These calculated values have been blurred a little, so none is exact

Compound  Space group  Case  Theory  Remark  Migration barrier for 3D percolation [eV]
diamond-cubic silicon  Fd-3m, #227  migration of the arsenic interstitial, q=+1  approximate HSE  In r2SCAN a form with the displaced host atom further from the guest, or the host further rearranged, lies up to 0.1 eV below the lowest compact form  0